F2AgZn4Ga3 in P-4m2, No. 115 by ML-DFT (r2SCAN) => R(450 nm) 66.6 %